Surrogate-model predictions

Crystal & Case & Functional & Binding energy (positive if they attract) (Fe_Hf(-2) + K_i(+1) → Fe_Hf–K_i(-1)) [eV] \\
\hline
monoclinic hafnia & Fe–K defect pair (Fe_Hf–K_i) & surrogate HSE & 1.17 \\